Working with monoclinic Eu4HgGe2S7 [Cc]? Remember its ML-estimated volume per atom is 24.4 Å³/atom.
Working with NaCdSb? Remember its ML-estimated volume per atom is 27.4 Å³/atom.